Surrogate-model predictions

ferroelectric orthorhombic HfO2, hafnium-site boron complexed with hafnium-site niobium | surrogate DFT-HSE06 | binding energy of the complex (B_{Hf}⁻¹ + Nb_{Hf}⁺¹ ⇌ (B_{Hf}–Nb_{Hf})⁰, energy cost of separating the pair): 0.63 eV
bixbyite In2O3 in Ia-3, oxygen-site fluorine complexed with indium-site scandium | ML-predicted DFT-HSE06 | binding energy of the complex (F_{O}⁺¹ + Sc_{In}⁰ ⇌ (F_{O}–Sc_{In})⁺¹, energy cost of separating the pair): 0.12 eV
ZrSiO4 in I41/amd, silicon-site indium complexed with a hydrogen interstitial defect | ML-DFT-HSE06 | binding energy of the complex (neutral defects, energy cost of separating the pair): 5.84 eV
C in Fd-3m, Cl on C's site next to Si on C's site | estimated DFT-HSE06 | binding energy of the complex (neutral defects, energy cost of separating the pair): 0.44 eV
wurtzite ZnO in P63mc, vacancy of O next to interstitial C | surrogate DFT-HSE06 | binding energy of the complex (V_{O}⁰ + C_{i}⁰ ⇌ (V_{O}–C_{i})⁰, energy cost of separating the pair): 1.08 eV
beta-Si3N4 in P63/m, C on N's site next to I on N's site | ML-estimated DFT-HSE06 | binding energy of the complex (neutral defects, energy cost of separating the pair): 2.22 eV
alpha-quartz SiO2, silicon-site lithium complexed with silicon-site tin | ML-predicted DFT-HSE06 | binding energy of the complex (Li_{Si}⁺¹ + Sn_{Si}⁰ ⇌ (Li_{Si}–Sn_{Si})⁺¹, energy cost of separating the pair): 1.24 eV
c-Si, tellurium substitutional complexed with a manganese interstitial defect | surrogate DFT-HSE06 | binding energy of the complex (E_F = E_v + E_g/2, energy cost of separating the pair): 0.36 eV
wurtzite AlN in P63mc, nitrogen-site phosphorus complexed with nitrogen-site tellurium | surrogate DFT-HSE06 | binding energy of the complex (neutral defects, energy cost of separating the pair): 0.23 eV
hexagonal GaN, gallium-site lithium complexed with gallium-site zirconium | ML-DFT-HSE06 | binding energy of the complex (E_F = E_v + E_g/2, energy cost of separating the pair): 1.19 eV
MgO in Fm-3m, magnesium-site germanium complexed with magnesium-site tin | ML-estimated DFT-HSE06 | binding energy of the complex (Ge_{Mg}⁰ + Sn_{Mg}⁰ ⇌ (Ge_{Mg}–Sn_{Mg})⁰, energy cost of separating the pair): 0.62 eV
2H-MoS2 in P63/mmc, molybdenum-site zinc complexed with a vanadium interstitial defect | ML-DFT-HSE06 | binding energy of the complex (p-type limit, E_F = E_v, energy cost of separating the pair): 1.5 eV
sapphire (Al2O3), aluminum-site boron complexed with aluminum-site tantalum | surrogate DFT-HSE06 | binding energy of the complex (B_{Al}⁻² + Ta_{Al}⁻¹ ⇌ (B_{Al}–Ta_{Al})⁻³, energy cost of separating the pair): 1.49 eV
h-BN, boron-site beryllium complexed with a chlorine interstitial defect | ML-predicted DFT-HSE06 | binding energy of the complex (n-type limit, E_F = E_c, energy cost of separating the pair): 0.06 eV
m-ZrO2, zirconium-site lanthanum complexed with an oxygen self-interstitial | estimated DFT-HSE06 | binding energy of the complex (La_{Zr}⁻¹ + O_{i}⁻² ⇌ (La_{Zr}–O_{i})⁻³, energy cost of separating the pair): 0.16 eV
4H-SiC in P63mc, Te on C's site next to Ti on Si's site | ML-predicted DFT-HSE06 | binding energy of the complex (Te_{C}⁰ + Ti_{Si}⁰ ⇌ (Te_{C}–Ti_{Si})⁰, energy cost of separating the pair): 1.15 eV
cubic AlAs, arsenic-site oxygen complexed with aluminum-site tantalum | ML-DFT-HSE06 | binding energy of the complex (O_{As}⁺¹ + Ta_{Al}⁺² ⇌ (O_{As}–Ta_{Al})⁺³, energy cost of separating the pair): -0.6 eV
zinc-blende CdTe in F-43m, C on Cd's site next to Sn on Cd's site | surrogate DFT-HSE06 | binding energy of the complex (C_{Cd}⁺² + Sn_{Cd}⁺² ⇌ (C_{Cd}–Sn_{Cd})⁺⁴, energy cost of separating the pair): -0.77 eV
α-SnO, tin-site germanium complexed with a hydrogen interstitial defect | estimated DFT-HSE06 | binding energy of the complex (Ge_{Sn}⁰ + H_{i}⁺¹ ⇌ (Ge_{Sn}–H_{i})⁺¹, energy cost of separating the pair): 0.2 eV
zinc-blende Si0.5Ge0.5 in F-43m, germanium-site fluorine complexed with silicon-site palladium, ordered arrangement of the alloy atoms | ML-DFT-HSE06 | binding energy of the complex (F_{Ge}⁺¹ + Pd_{Si}⁻¹ ⇌ (F_{Ge}–Pd_{Si})⁰, energy cost of separating the pair): 2 eV
rutile TiO2 in P42/mnm, Cl on O's site next to Ta on Ti's site | surrogate DFT-HSE06 | binding energy of the complex (E_F = E_v + E_g/2, energy cost of separating the pair): -0.19 eV
zinc-blende ZnS in F-43m, zinc-site carbon complexed with zinc-site tin | ML-DFT-HSE06 | binding energy of the complex (E_F = E_v + E_g/2, energy cost of separating the pair): 0.82 eV
alpha-Ge, calcium substitutional complexed with a fluorine substitutional | ML-estimated DFT-HSE06 | binding energy of the complex (Ca_{Ge}⁰ + F_{Ge}⁺¹ ⇌ (Ca_{Ge}–F_{Ge})⁺¹, energy cost of separating the pair): 3.12 eV
alpha-quartz GeO2 in P3121, germanium-site antimony complexed with germanium-site yttrium | estimated DFT-HSE06 | binding energy of the complex (Sb_{Ge}⁺¹ + Y_{Ge}⁰ ⇌ (Sb_{Ge}–Y_{Ge})⁺¹, energy cost of separating the pair): 0.4 eV